Within ML-r2SCAN, Ag2CaZnF8 (silver calcium zinc fluoride) (P-1) is found to have a hole mass of 8.0 m_e.
Within ML-r2SCAN, LaHfO3F (I-43m) is found to have a hole mass of 3.22 m_e.
Cd2ZnSe2Te (Cmc2_1) was studied in ML-r2SCAN+rVV10, where its hole mass equals 0.76 m_e.
Sr2CaBe3O6 (strontium calcium beryllium oxide) (P-6) was studied in ML-r2SCAN, where its hole mass equals 2.19 m_e.
Within ML-r2SCAN+rVV10, averaged at 300 K, Ca2Zr3CdF18 (calcium zirconium cadmium fluoride) (R3m) is found to have a mean hole mass of 16.1 mₑ.
Within ML-r2SCAN+rVV10, Ba3Sr3I3Br3N2 (I4_132) is found to have a hole mass of 15.4 m_e.
BaSnS2 (barium tin sulfide) (P2_1/c) was studied in ML-r2SCAN+rVV10, where its hole mass equals 0.76 m_e.
Within ML-r2SCAN+U, In6ReMoO12 (indium rhenium molybdenum oxide) (P1) is found to have a hole mass of 6.6 m_e.
CuAlCrO4 (copper aluminum chromium oxide) (C2/c) was studied in ML-r2SCAN+U, where its hole mass equals 4.0 m_e.
Sr3(AsO4)2 (R-3m) was studied in ML-r2SCAN+rVV10, where its hole mass equals 3.4 m_e.
Within ML-r2SCAN, YFeTePC7 (P-1) is found to have a hole mass of 1.23 m_e.
Within ML-r2SCAN+U+rVV10, Cs4VInFe2Br8Cl6 (C2/m) is found to have a hole mass of 3.8 m_e.
Cd2AlSbO6 (P2_1/c) was studied in ML-r2SCAN+U, where its hole mass equals 3.14 m_e.
K2Rb3Ca2Ti5Cl24 (P2/m) was studied in ML-r2SCAN+U+rVV10, where its hole mass equals 15.2 m_e.
Within ML-r2SCAN, Ba2Na4SrLi2Nb6O21 (I4/mmm) is found to have a hole mass of 2.95 m_e.
Within ML-r2SCAN, TlBiCr2O8 (thallium bismuth chromium oxide) (P-3) is found to have a hole mass of 3.4 m_e.